About these data: all values are estimated by a machine-learned model of the named method and are neither calculated nor measured. Some random noise has been added.

The value we adopt for the ML-predicted r2SCAN+rVV10 interfacial work of separation (both surfaces relaxed, impurity retained by the one that binds it more strongly) of Al(001) in contact with aluminium diboride-type MgB₂(101̄1) across an interface containing 7.4e14 atoms/cm² of B (remark: this method has passed no lab check, and failed one on pairs that react) is about 2.06 J/m².
If you need the dopant segregation energy for the In_Ge substitutional defect at the PtIn₂ (relaxed from COD 9009697)/Ge(001) interface (remark: an idealized interface), ML-predicted DFT (r2SCAN) gives about -0.4 eV.
[ML-predicted DFT (r2SCAN)] The energy of segregation (dopant at the optimal interface site minus dopant in the semiconductor) for the V/SiGe(110) heterointerface hosting a single vanadium interstitial (remark: an idealized interface) is -2.5 eV.
Going by ML-predicted r2SCAN+rVV10, the relaxed adhesion energy (work per area to split the interface, minimized over which surface keeps the impurity) for Sb(0001)/TaN-terminated TaN(112̄1) (ε-TaN type) with 1.0e15 O atoms per square centimetre between film and substrate (remark: this method has passed no lab check, and failed one on pairs that react) should be about 0.3 J/m².
The ML-predicted hybrid DFT (HSE06) number for the pair binding energy for neutral defects (energy cost of separating the pair) of the lanthanum–chromium complex (La<sub>Ge</sub>–Cr<sub>i</sub>) in zinc-blende SiGe (an ordered alloy) is 1.9 eV.
Based on ML-predicted hybrid DFT (HSE06), the binding energy (positive if they attract) (between neutral defects) for Cr on B's site next to F on N's site in h-BN (P63/mmc) is estimated at 3.92 eV.
Q: What is the ML-predicted hybrid DFT (HSE06) pair binding energy (> 0 is attractive) for neutral defects for the Cu<sub>Ge</sub>–Nb<sub>Si</sub> complex in zinc-blende GeSi (F-43m, chemically ordered alloy)? A: 2.0 eV.
The predicted pair binding energy (neutral defects, energy cost of separating the pair) for Zr at a substitutional site complexed with Hf at a substitutional site in diamond cubic Si, using ML-predicted hybrid DFT (HSE06), is about 2.03 eV.
ML-predicted hybrid DFT (HSE06) predicts the binding energy of the added interstitial for interstitial B added to a vacancy decorated with three Se on adjacent substitutional sites in diamond-cubic Ge (Fd-3m) (remark: all defects neutral) to be about 1.1 eV.
Within ML-predicted DFT (r2SCAN), the work of adhesion (energy per area to part the interface into relaxed surfaces, leaving the impurity where the energy is lower) for the interface between TiAl(101) and Hf-terminated orthorhombic perovskite-type SrHfO₃(101) containing S impurities at 6.0e14 cm⁻² (remark: not checked against measurements) comes to 0.5 J/m².
